Machine-learning estimates, not calculations

compound, symmetry, case, method, migration barrier [eV]
3C-CSi, "F-43m, No. 216", "diffusion of interstitial Ni, singly positive", ML-predicted DFT (r2SCAN), 1.82
Si, Fd-3m, "Pd migration by the interstitial mechanism, diamond-cubic, charge +2", ML-predicted DFT (r2SCAN), 0.63
tetragonal O2Zr, "P42/nmc, No. 137", "diffusion of interstitial Pd, doubly positive", ML-estimated DFT (r2SCAN), 2.22
rhombohedral FOY, "R-3m, No. 166", "diffusion of interstitial N, singly positive", estimated DFT (r2SCAN), 1.35
zincblende TeZn, "F-43m, No. 216", "Te-vacancy-assisted migration of Te-site Se, net charge 0", ML-predicted DFT (r2SCAN), 1.96
bcc W, "Im-3m, No. 229", W-vacancy-assisted migration of W-site O, ML-estimated DFT (r2SCAN), 1.74
WSe2, P63/mmc, "Pt migration by the interstitial mechanism, bulk 2H, charge 0", ML-estimated DFT (r2SCAN), 1.2
HfO2, Pca21, "C migration by the vacancy mechanism, polar orthorhombic, on Hf's site, paired with a vacancy of Hf, charge -4", ML-DFT (r2SCAN), 3.23